crystal & theory & remark & result \\
\hline
amorphous In0.5Si0.5O0.7N0.7 on 4H-SiC & ML-r2SCAN with hybrid band edges & a learned potential made the glass; this method failed a lab check & electron barrier from 4H-SiC into In$_{0.5}$Si$_{0.5}$O$_{0.7}$N$_{0.7}$ -0.98 eV \\
amorphous Sc$_{0.9}$Ta$_{0.1}$O$_{1.37}$N$_{0.15}$/4H-SiC & ML-r2SCAN with hybrid band edges & a learned potential made the glass; this method failed a lab check & electron barrier from 4H-SiC into Sc$_{0.9}$Ta$_{0.1}$O$_{1.37}$N$_{0.15}$ 0.35 eV \\
amorphous Sn$_{0.7}$La$_{0.3}$O$_{1.85}$/GaN & ML-r2SCAN with hybrid band edges & a learned potential made the glass; this method failed a lab check & electron barrier from GaN into Sn$_{0.7}$La$_{0.3}$O$_{1.85}$ -0.48 eV \\
amorphous Ge$_{0.9}$Zn$_{0.1}$O$_{1.9}$/GaN & ML-r2SCAN with hybrid band edges & a learned potential made the glass; this method failed a lab check & electron barrier from GaN into Ge$_{0.9}$Zn$_{0.1}$O$_{1.9}$ 0.83 eV \\
amorphous Ti$_x$Zr$_{1-x}$O$_2$ (x = 0.7)/monolayer WS$_2$ & ML-r2SCAN with hybrid band edges & a learned potential made the glass; this method failed a lab check & electron barrier from WS$_2$ into Ti$_{0.7}$Zr$_{0.3}$O$_2$ 0.29 eV \\
amorphous Hf$_x$Ti$_{1-x}$O$_2$ (x = 0.6)/GaN & ML-r2SCAN with hybrid band edges & a learned potential made the glass; this method failed a lab check & electron barrier from GaN into Hf$_{0.6}$Ti$_{0.4}$O$_2$ 1.13 eV \\
amorphous Y$_{0.9}$Ge$_{0.1}$O$_{0.94}$N$_{0.4}$/monolayer WSe$_2$ & ML-r2SCAN with hybrid band edges & a learned potential made the glass; this method failed a lab check & electron barrier from WSe$_2$ into Y$_{0.9}$Ge$_{0.1}$O$_{0.94}$N$_{0.4}$ 2.24 eV \\
amorphous ScTaO$_4$/monolayer WSe$_2$ & ML-r2SCAN with hybrid band edges & a learned potential made the glass; this method failed a lab check & electron barrier from WSe$_2$ into ScTaO$_4$ 0.94 eV \\
amorphous Si$_2$Ta$_2$O$_9$/Si$_3$Ge & ML-r2SCAN with hybrid band edges & a learned potential made the glass; this method failed a lab check & electron barrier from Si$_3$Ge into Si$_2$Ta$_2$O$_9$ 1.23 eV \\
amorphous Ta$_{0.9}$Hf$_{0.1}$O$_{2.45}$/Ge$_7$Sn & ML-r2SCAN with hybrid band edges & a learned potential made the glass; this method failed a lab check & electron barrier from Ge$_7$Sn into Ta$_{0.9}$Hf$_{0.1}$O$_{2.45}$ 2.03 eV \\
amorphous Zr$_{0.6}$Tb$_{0.4}$O$_{1.8}$/4H-SiC & ML-r2SCAN with hybrid band edges & a learned potential made the glass; this method failed a lab check; 4f levels left out & electron barrier from 4H-SiC into Zr$_{0.6}$Tb$_{0.4}$O$_{1.8}$ 0.26 eV \\
amorphous Ba0.6Si0.4O1.4 on Si & ML-r2SCAN with hybrid band edges & a learned potential made the glass; this method failed a lab check & electron barrier from Si into Ba$_{0.6}$Si$_{0.4}$O$_{1.4}$ 1.87 eV \\
amorphous Si0.9Er0.1O1.67N0.19 on InGaAs2 & ML-r2SCAN with hybrid band edges & a learned potential made the glass; this method failed a lab check; 4f levels left out & electron barrier from InGaAs$_2$ into Si$_{0.9}$Er$_{0.1}$O$_{1.67}$N$_{0.19}$ 4.26 eV \\
amorphous Si2Ta2O9 on InGaP2 & ML-r2SCAN with hybrid band edges & a learned potential made the glass; this method failed a lab check & electron barrier from InGaP$_2$ into Si$_2$Ta$_2$O$_9$ 1.68 eV \\
amorphous Zr0.9Be0.1O1.9 on monolayer WS2 & ML-r2SCAN with hybrid band edges & a learned potential made the glass; this method failed a lab check & electron barrier from WS$_2$ into Zr$_{0.9}$Be$_{0.1}$O$_{1.9}$ 1.50 eV \\
amorphous Ta$_{0.5}$Tb$_{0.5}$O$_{1.71}$N$_{0.19}$/4H-SiC & ML-r2SCAN with hybrid band edges & a learned potential made the glass; this method failed a lab check; 4f levels left out & electron barrier from 4H-SiC into Ta$_{0.5}$Tb$_{0.5}$O$_{1.71}$N$_{0.19}$ 0.08 eV \\